Machine-learning estimates, not calculations

formula & symmetry & system & method & remark & result \\
\hline
α-quartz SiO2 & P3_221 & Sr_i diffusion, +2 charge state & ML-HSE & - & migration barrier 0.37 eV \\
rutile GeO2 & - & defect pair of a Ge monovacancy and a Nb-for-Ge substitution & estimated HSE & - & binding energy for Nb_Ge^+ + V_Ge^- ⇌ (Nb_Ge–V_Ge)^0 (positive if bound) 1.58 eV \\
ZnO & - & defect pair of a N-for-O substitution and an Al-for-Zn substitution & surrogate HSE & shallow levels aren't counted & donor level (+/0) above Ev 0.57 eV \\
bromellite (BeO) & - & defect pair of a K-for-Be substitution and a Br-for-O substitution & ML-HSE & shallow levels aren't counted & donor level (+/0) above Ev 1.86 eV \\
beta-Si3N4 & P63/m & Sn on Si's site next to Ti on Si's site & estimated HSE & - & binding energy for neutral pair from neutral constituents (positive if bound) -0.02 eV \\
GaN & - & defect pair of a Mn-for-Ga substitution and a Fe-for-Ga substitution & ML-estimated HSE & shallow levels aren't counted & acceptor level (0/-) above Ev 1.59 eV \\
AlN & - & defect pair of an Al monovacancy and a Li-for-Al substitution & ML-estimated HSE & - & binding energy for Li_Al^- + V_Al^0 ⇌ (Li_Al–V_Al)^- (positive if bound) 0.69 eV \\
rhombohedral AlLaO3 & - & defect pair of a Re-for-La substitution and a Ba-for-Al substitution & estimated HSE & shallow levels aren't counted & double donor level (2+/+) below Ec 3.43 eV \\
monoclinic HfO2 & - & defect pair of a Ti-for-Hf substitution and a Nb-for-Hf substitution & estimated HSE & - & binding energy for Nb_Hf^- + Ti_Hf^2- ⇌ (Nb_Hf–Ti_Hf)^3- (positive if bound) -0.35 eV \\
4H-SiC & P6_3mc & defect pair of a N interstitial and a Mg-for-Si substitution & surrogate HSE & - & binding energy for Mg_Si^- + N_i^0 ⇌ (Mg_Si–N_i)^- (positive if bound) 1.82 eV \\
c-BN & - & defect pair of a C interstitial and a Sr-for-B substitution & surrogate HSE & shallow levels aren't counted & donor level (+/0) above Ev 2.09 eV \\
AlAs & F-43m & vanadium migration by the interstitial mechanism, zinc-blende, charge 0 & ML-r²SCAN & - & migration barrier 1.51 eV \\
GaP & - & defect pair of an O interstitial and a Mn-for-Ga substitution & surrogate HSE & shallow levels aren't counted & acceptor level (0/-) above Ev 0.82 eV \\
ceria (CeO2) & - & defect pair of a Be interstitial and a Re-for-Ce substitution & ML-estimated HSE & - & binding energy for Fermi level in the middle of the gap (positive if bound) -0.17 eV \\
zircon-type HfSiO4 & I4_1/amd & Mo_i diffusion, +3 charge state & surrogate r²SCAN & - & migration barrier 1 eV \\
sinoite (Si2N2O) & - & defect pair of a Zn-for-Si substitution and a C-for-Si substitution & ML-predicted HSE & shallow levels aren't counted & acceptor level (0/-) above Ev 1.28 eV \\
α-Al2O3 & R-3c & defect pair of a N interstitial and a Fe-for-Al substitution & surrogate HSE & - & binding energy for Fermi level at the conduction band minimum (positive if bound) -0.4 eV \\
monoclinic ZrO2 & P2_1/c & defect pair of a Zr monovacancy and an As-for-Zr substitution & ML-estimated HSE & - & binding energy for As_Zr^+ + V_Zr^0 ⇌ (As_Zr–V_Zr)^+ (positive if bound) 0.55 eV \\
Si & - & defect pair of a Li interstitial and a H interstitial & ML-estimated HSE & - & binding energy for H_i^- + Li_i^+ ⇌ (H_i–Li_i)^0 (positive if bound) 1.09 eV \\
cubic In2O3 & - & defect pair of a Na interstitial and a La-for-In substitution & ML-HSE & - & binding energy for neutral pair from neutral constituents (positive if bound) 0.08 eV \\
rutile SnO2 & - & defect pair of a Si-for-Sn substitution and a S-for-O substitution & ML-predicted HSE & - & binding energy for neutral pair from neutral constituents (positive if bound) 0.44 eV \\
2H-MoS2 & P6_3/mmc & defect pair of a N-for-S substitution and a Ge-for-Mo substitution & ML-predicted HSE & shallow levels aren't counted & triple acceptor level (2-/3-) above Ev 1.28 eV \\
cubic diamond (C) & - & defect pair of a F interstitial and a substitutional As impurity & estimated HSE & - & binding energy for As_C^+ + F_i^- ⇌ (As_C–F_i)^0 (positive if bound) 0.89 eV \\
anatase TiO2 & I41/amd & O on Ti's site next to interstitial Ti & ML-estimated HSE & - & binding energy for neutral pair from neutral constituents (positive if bound) 4 eV \\